Properties predicted by machine learning for known or invented materials:

At the ML-r²SCAN level, Ca2As2O7 in P-1 (remark: without LO-TO splitting) shows a top zone-centre optical mode of 916 cm^-1.

At the ML-HSE06 + SOC level, the Zn0.1875Cd0.8125S0.9375Se0.0625/CdS heterojunction on CdS(110) (remark: this method failed a lab check) shows a conduction-band edge of CdS above that of Zn0.1875Cd0.8125S0.9375Se0.0625 of -0.07 eV.

According to ML-r²SCAN+rVV10, amorphous Si94Ti6 oxynitride with 78% N (remark: a learned potential made the glass) has a Young's modulus of 213 GPa.

At the ML-r²SCAN+rVV10 level, amorphous W87Zr13 oxynitride with 20% N (remark: a learned potential made the glass) shows an energy of formation ΔE_f of -2.12 eV per atom.

According to ML-r²SCAN, GaLa2Cs2F9 in P2_12_12_1 has an ε_s of 12.0.

At the ML-HSE06 level, a (001) slab of SrMg2S3 in C2/c (from the bulk band edges) shows an ionization potential (IP) of 5.74 eV.

According to ML-r²SCAN+rVV10, the bcc W (110)/hexagonal CuAlO2 (10-10) interface (remark: this method failed a lab check) has a work of separation of 1.96 J m-2.

At the ML model of a dielectric-dependent hybrid + SOC level, the NaSbO3/Ca0.5Pb0.5Hf0.5Ge0.5O3 heterojunction on BaTiO3(001) (remark: this method failed a lab check) shows a valence-band edge of NaSbO3 above that of Ca0.5Pb0.5Hf0.5Ge0.5O3 of -1.57 eV.

According to ML-r²SCAN+rVV10, the HfZrS6 homobilayer (remark: this method failed a lab check) has a work of separation of 0.325 J m-2.

According to ML-r²SCAN, Ni2Cu3Al3MgBa2 in Cmcm (remark: without LO-TO splitting) has a top zone-centre optical mode of 340 cm^-1.

According to ML-HSE06, non-crystalline Ge0.31Si0.14As0.17S0.38 (remark: a learned potential made the glass) has a predicted bandgap without tail states of 2.00 eV.

According to ML-r²SCAN+U, the interchange of one Fe atom and one V atom in VFeAuCaO6 in P4/nmm (charge: 0) has a swap energy ΔE_swap for two nearby atoms of 0.86 eV.